ZrOS(110) (P2_13)/RbH(100) (Fm-3m) | ML-r2SCAN+rVV10 with HSE06 band edges | band offset VBM(ZrOS) − VBM(RbH) -0.6 eV
R3m GeTe(11-20) on P-4m2 AlInP2(001) [zincblende (100)] | ML-r2SCAN+rVV10 with HSE06 band edges | band offset VBM(GeTe) − VBM(AlInP2) 0.9 eV
MoS2(0001) (P6_3/mmc)/CsS(011) (Immm) | ML-r2SCAN+rVV10 with HSE06 band edges | band offset VBM(MoS2) − VBM(CsS) -0.7 eV
TiO2(100) (P4_2/mnm)/Cu2O(110) (Pn-3m) | ML-r2SCAN+rVV10 with HSE06 band edges | band offset VBM(TiO2) − VBM(Cu2O) -2.3 eV
Cs2TeCl6(100) (Fm-3m)/AlAs(111)A (F-43m) | ML-r2SCAN+rVV10 with HSE06 band edges | band offset VBM(Cs2TeCl6) − VBM(AlAs) -2.1 eV
CuSbS2(001) (Pnma)/Cu3TaTe4(110) (P-43m), coincidence cell 2 | ML-r2SCAN+rVV10 with HSE06 band edges | band offset VBM(CuSbS2) − VBM(Cu3TaTe4) -0.6 eV
Fm-3m LiBr(110) on Pm-3m SrTiO3(100) | ML-r2SCAN+rVV10 with HSE06 band edges | band offset VBM(LiBr) − VBM(SrTiO3) 0.8 eV
P-3m1 La2O2S(0001) on P42/nmc HfO2(001) | ML-r2SCAN+rVV10 with HSE06 band edges | band offset VBM(La2O2S) − VBM(HfO2) 1.7 eV
I4/mmm Li2CN2(101) on F-43m AlP(110) | ML-r2SCAN+rVV10 with HSE06 band edges | band offset VBM(Li2CN2) − VBM(AlP) -1.3 eV
Fm-3m SnF3(111) on Pnma LaInO3(100) | ML-r2SCAN+rVV10 with HSE06 band edges | band offset VBM(SnF3) − VBM(LaInO3) -0.1 eV
FeSi2(110) (Cmce)/HfO2(210) (Pca2_1) | ML-r2SCAN+rVV10 with HSE06 band edges | band offset VBM(FeSi2) − VBM(HfO2) 3.7 eV
Ga2Se3(010) (Cc)/Bi4Ge3O12(110) (I-43d) | ML-r2SCAN+rVV10 with HSE06 band edges | band offset VBM(Ga2Se3) − VBM(Bi4Ge3O12) 1.9 eV
MgBe2N2(0001) (P-3m1)/BAs(110) (F-43m) | ML-r2SCAN+rVV10 with HSE06 band edges | band offset VBM(MgBe2N2) − VBM(BAs) -0.5 eV
SrTiO3(110) (Pm-3m)/SrTiN2(001) (P4/nmm) | ML-r2SCAN+rVV10 with HSE06 band edges | band offset VBM(SrTiO3) − VBM(SrTiN2) -2.8 eV
Na2O(111) (Fm-3m)/Bi2Te3(0001) (R-3m) | ML-r2SCAN+rVV10 with HSE06 band edges | band offset VBM(Na2O) − VBM(Bi2Te3) 0.2 eV
F-43m BeS(100) on P-3m1 Tm2O2S(0001) | ML-r2SCAN+rVV10 with HSE06 band edges (remark: 4f levels left out) | band offset VBM(BeS) − VBM(Tm2O2S) 0.6 eV
Fm-3m Cs2PbCl6(111) on I4/mmm Ba2ZrO4(001), fit 2 | ML-r2SCAN+rVV10 with HSE06 band edges | band offset VBM(Cs2PbCl6) − VBM(Ba2ZrO4) -1.6 eV
RbLaS2(0001) (R-3m)/SiO2(101) (I-42d) | ML-r2SCAN+rVV10 with HSE06 band edges | band offset VBM(RbLaS2) − VBM(SiO2) 5.8 eV
As2Se3(010) (P2_1/c)/ZrGeO4(001) (I4_1/a) | ML-r2SCAN+rVV10 with HSE06 band edges | band offset VBM(As2Se3) − VBM(ZrGeO4) 2.9 eV
NaCl(110) (Fm-3m)/ZnGa2O4(100) (Fd-3m) | ML-r2SCAN+rVV10 with HSE06 band edges | band offset VBM(NaCl) − VBM(ZnGa2O4) -0.2 eV
SrS(100) (Fm-3m)/IrP3(100) (Im-3) | ML-r2SCAN+rVV10 with HSE06 band edges | band offset VBM(SrS) − VBM(IrP3) -2.0 eV
ZrGeO4(103) (I4_1/a)/MgIn2S4(100) (Fd-3m) | ML-r2SCAN+rVV10 with HSE06 band edges | band offset VBM(ZrGeO4) − VBM(MgIn2S4) -1.6 eV
P63mc PbI2(0001) [4H polytype] on P63/mmc WSe2(0001), fit 2 | ML-r2SCAN+rVV10 with HSE06 band edges | band offset VBM(PbI2) − VBM(WSe2) -1.4 eV
P2/c ZnWO4(010) on Pm-3m LaAlO3(100), fit 3 | ML-r2SCAN+rVV10 with HSE06 band edges | band offset VBM(ZnWO4) − VBM(LaAlO3) -1.1 eV
CdZnTe2(001) (P-4m2) [zincblende (100)]/NiO(100) (Fm-3m) | ML-r2SCAN+rVV10 with HSE06 band edges | band offset VBM(CdZnTe2) − VBM(NiO) 1.3 eV
KLaO2(0001) (R-3m)/Ca4P2O(001) (I4/mmm) | ML-r2SCAN+rVV10 with HSE06 band edges | band offset VBM(KLaO2) − VBM(Ca4P2O) 0.8 eV
Fd-3m Si(100) on P4/nmm PrSF(001) | ML-r2SCAN+rVV10 with HSE06 band edges (remark: 4f levels left out) | band offset VBM(Si) − VBM(PrSF) 1.9 eV
K2Se(111) (Fm-3m)/Xe(110) (Fm-3m) | ML-r2SCAN+rVV10 with HSE06 band edges | band offset VBM(K2Se) − VBM(Xe) 4.2 eV
TiCoSb(110) (F-43m)/Si(110) (Fd-3m), coincidence cell 2 | ML-r2SCAN+rVV10 with HSE06 band edges | band offset VBM(TiCoSb) − VBM(Si) -0.3 eV
BN(0001) (P6_3/mmc)/AgTcO4(001) (I4_1/a) | ML-r2SCAN+rVV10 with HSE06 band edges | band offset VBM(BN) − VBM(AgTcO4) 0.9 eV
P21/c Pb2O3(100) on P63/mmc GaSe(0001) | ML-r2SCAN+rVV10 with HSE06 band edges | band offset VBM(Pb2O3) − VBM(GaSe) -0.5 eV
BeO(10-10) (P6_3mc)/4H SiC(10-10) | ML-r2SCAN+rVV10 with HSE06 band edges | band offset VBM(BeO) − VBM(SiC) -3.2 eV